Estimates for ideal, clean interfaces

We ran surrogate r2SCAN+rVV10 on Pm-3m Fe4N(110) on P21/c LaTaO4(100) (remark: this method failed a lab check: work of separation) and found that its work of separation is 1.66 J/m². We ran surrogate r2SCAN+rVV10 on Pm-3m TiRe(100) on P-3m1 Zr5Te6(10-11) and found that its work of separation is 2.75 J/m². When AuSn(10-11) on top of TaN(10-10) [P-6m2] is calculated with surrogate r2SCAN+rVV10, the work of separation is 0.97 J/m². We ran surrogate r2SCAN+rVV10 on ZrN(100) on top of cubic SrZrO<sub>3</sub>(100) (remark: this method failed a lab check: work of separation) and found that its work of separation is 1.62 J/m². We ran surrogate r2SCAN+rVV10 on CoSn(0001) on top of HfTe<sub>2</sub>(0001) and found that its work of separation is 0.87 J/m². When KCl(110) covered by Cu<sub>3</sub>Au(111) is calculated with surrogate r2SCAN+rVV10 (remark: this method failed a lab check: a work of adhesion's change between two substrates), the work of separation is 0.47 J/m². When hexagonal La(0001) on top of NbP(103) is calculated with surrogate r2SCAN+rVV10, the work of separation is 2.92 J/m². When Cmmm Ta5B6(010) on P-3m1 Ni2In3(10-10) is calculated with surrogate r2SCAN+rVV10, the work of separation is 3.42 J/m². We ran surrogate r2SCAN+rVV10 on hexagonal MoTe<sub>2</sub>(0001) on top of Rb<sub>2</sub>O(111) and found that its work of separation is 0.35 J/m². We ran surrogate r2SCAN+rVV10 on TiSe(10-10) on top of SrMg<sub>2</sub>Sb<sub>2</sub>(0001) (remark: this method failed a lab check: work of separation) and found that its work of separation is 0.43 J/m². We ran surrogate r2SCAN+rVV10 on hexagonal MoS<sub>2</sub>(0001) on top of Ac<sub>2</sub>O<sub>3</sub>(0001) and found that its work of separation is 0.87 J/m². When Pt<sub>2</sub>B(10-10) on top of Ta(110) is calculated with surrogate r2SCAN+rVV10, the work of separation is 4.97 J/m². When R-3m HgIn(11-20) on C2/c ZnSiO3(110) is calculated with surrogate r2SCAN+rVV10 (remark: this method failed a lab check: work of separation), the work of separation is 0.66 J/m². When TaIr<sub>3</sub>(111) on top of Ti<sub>2</sub>InN(0001) is calculated with surrogate r2SCAN+rVV10, the work of separation is 5.79 J/m². We ran surrogate r2SCAN+rVV10 on Pt<sub>2</sub>Si<sub>3</sub>(0001) on top of Zr<sub>3</sub>AlN(021) and found that its work of separation is 3.69 J/m². When Ru(10-11) on top of ZrSi<sub>2</sub>(021) is calculated with surrogate r2SCAN+rVV10, the work of separation is 4.91 J/m². We ran surrogate r2SCAN+rVV10 on Pnma TiB(210) on F-43m InP(110) (remark: this method failed a lab check: work of separation) and found that its work of separation is 1.98 J/m². When I4/mmm La2O2Te(101) on Pnma BaCl2(001) is calculated with surrogate r2SCAN+rVV10, the work of separation is 0.5 J/m². We ran surrogate r2SCAN+rVV10 on Pd(110) on top of K<sub>3</sub>As(10-10) (remark: this method failed a lab check: work of separation) and found that its work of separation is 1.47 J/m². We ran surrogate r2SCAN+rVV10 on Ta<sub>5</sub>N<sub>6</sub>(0001) on top of MnTiO<sub>3</sub>(0001) (remark: this method failed a lab check: work of separation) and found that its work of separation is 3.49 J/m². When Fm-3m Ag(111) on Pnma YF3(101) is calculated with surrogate r2SCAN+rVV10 (remark: this method failed a lab check: work of separation), the work of separation is 0.38 J/m². We ran surrogate r2SCAN+rVV10 on Co<sub>2</sub>B(101) on top of Rb<sub>2</sub>S(110) (remark: this method failed a lab check: work of separation) and found that its work of separation is 0.9 J/m². We ran surrogate r2SCAN+rVV10 on Nb<sub>3</sub>S<sub>4</sub>(11-20) on top of LaSn<sub>3</sub>(100) and found that its work of separation is 1.2 J/m². When ZrTe<sub>2</sub>(0001) on top of BaF<sub>2</sub>(111) is calculated with surrogate r2SCAN+rVV10 (remark: this method failed a lab check: work of separation), the work of separation is 0.24 J/m².